Output of a DFT surrogate for real and hypothetical materials (not calculations):

According to ML-HSE06 hybrid DFT, the F_O defect in MgTi2O5 in Cmcm (remark: further charges may be stable) has a charge-state transition level (-1/0) referenced to the VBM of 4.5 eV.
At the ML-r2SCAN+rVV10 level, 1L-ZrS2 contacted by TaS2 shows a work per unit area to rigidly separate the interface of 0.3 J m-2.
According to ML-r2SCAN meta-GGA, a Ti2ZnC(1 3 1) slab in Cmcm has a surface energy of 2.0 J m-2.
According to ML-r2SCAN+D4, ordered BaSe0.5S0.5 in P-3m1 (temperature: 300) has a directionally averaged lattice thermal conductivity κl at 300 K for a monoisotopic composition (Peierls–Boltzmann equation, r2SCAN) of 5 W/(m K).